Estimated by a model fitted to DFT

Task: estimate the surrogate r²SCAN+rVV10 result for trigonal BeF2(10-10) with a cubic LaZn(111) overlayer (remark: this method failed a lab check: work of separation).
Answer: work of separation 0.86 J/m^2

Task: estimate the surrogate r²SCAN+rVV10 result for I4/mcm Ta5Si3(211) on R-3m YOF(01-12) (remark: this method failed a lab check: work of separation).
Answer: work of separation 1.49 J/m^2

Task: estimate the surrogate r²SCAN+rVV10 result for β-Zr2N2S(0001) with a cubic CoGa(111) overlayer (remark: this method failed a lab check: work of separation).
Answer: work of separation 2.37 J/m^2

Task: estimate the surrogate r²SCAN+rVV10 result for R-3m Al4C3(0001) on P-4m2 AlGaAs2(001) [zincblende (100)].
Answer: work of separation 0.75 J/m^2

Task: estimate the surrogate r²SCAN+rVV10 result for tetragonal CoGa3(100) with an orthorhombic YGe3(010) overlayer.
Answer: work of separation 2.34 J/m^2

Task: estimate the surrogate r²SCAN+rVV10 result for trigonal CaMg2Sb2(0001) with a trigonal SnS2(0001) overlayer.
Answer: work of separation 0.45 J/m^2

Q: What does surrogate r²SCAN+rVV10 give for P-6m2 ZrTe(10-11) on P-3m1 NiTe2(0001)?
A: The work of separation is 1.67 J/m^2.

Task: estimate the surrogate r²SCAN+rVV10 result for orthorhombic MgGeN2(100) with a hexagonal Hf2S(10-12) overlayer (remark: this method failed a lab check: work of separation).
Answer: work of separation 2.82 J/m^2

Q: What does surrogate r²SCAN+rVV10 give for cubic Cs2TeBr6(111) with an α-CaF2(111) overlayer?
A: The work of separation is 0.25 J/m^2.

Q: What does surrogate r²SCAN+rVV10 give for NiAl(110) deposited on SiO2(101) (α-cristobalite structure) (remark: this method failed a lab check: a work of adhesion's change between two substrates)?
A: The work of separation is 0.24 J/m^2.

Q: What does surrogate r²SCAN+rVV10 give for rhombohedral Sb2TeSe2(0001) with a TiO2(101) (I41/amd) overlayer?
A: The work of separation is 0.31 J/m^2.

Q: What does surrogate r²SCAN+rVV10 give for Tl(0001) on TiSi(001) (FeB structure) (remark: this method has passed no lab check, and failed one on pairs that react)?
A: The work of separation is 1.32 J/m^2.

Q: What does surrogate r²SCAN+rVV10 give for zircon-type TbAsO4(110) with a hexagonal AlN(10-10) overlayer?
A: The work of separation is 1.87 J/m^2.

Task: estimate the surrogate r²SCAN+rVV10 result for tetragonal WB(001) with a tetragonal NbP(101) overlayer.
Answer: work of separation 3.49 J/m^2

Task: estimate the surrogate r²SCAN+rVV10 result for RuAl(110) deposited on CeO2(111) (fluorite structure) (remark: this method failed a lab check: a work of adhesion's change between two substrates).
Answer: work of separation 2.02 J/m^2

Q: What does surrogate r²SCAN+rVV10 give for tetragonal V3B2(201) with a TiSi2(001) (Cmcm) overlayer?
A: The work of separation is 3.87 J/m^2.

Q: What does surrogate r²SCAN+rVV10 give for orthorhombic SrZrO3(010) with a tetragonal AcOCl(001) overlayer?
A: The work of separation is 0.67 J/m^2.

Task: estimate the surrogate r²SCAN+rVV10 result for hexagonal ScAl3C3(0001) with a rhombohedral NaHoS2(0001) overlayer.
Answer: work of separation 1.62 J/m^2

Q: What does surrogate r²SCAN+rVV10 give for La(111) deposited on ZrN(001) (rock salt structure) (remark: this method has passed no lab check, and failed one on pairs that react)?
A: The work of separation is 2.12 J/m^2.

Q: What does surrogate r²SCAN+rVV10 give for Pm-3m BaNbO3(110) on P6/mmm TiB2(10-11)?
A: The work of separation is 1.99 J/m^2.

Q: What does surrogate r²SCAN+rVV10 give for C49 HfGe2(010) with a cubic LaPd3(100) overlayer?
A: The work of separation is 3.31 J/m^2.

Task: estimate the surrogate r²SCAN+rVV10 result for P4/mmm MnGa(001) on P-6m2 NbN(10-10).
Answer: work of separation 3.16 J/m^2

Q: What does surrogate r²SCAN+rVV10 give for tetragonal Mn2Au(001) with a tetragonal WB(001) overlayer?
A: The work of separation is 3.73 J/m^2.

Q: What does surrogate r²SCAN+rVV10 give for orthorhombic ZnSiN2(010) with a marcasite-type NiSb2(010) overlayer (remark: this method failed a lab check: work of separation)?
A: The work of separation is 1.17 J/m^2.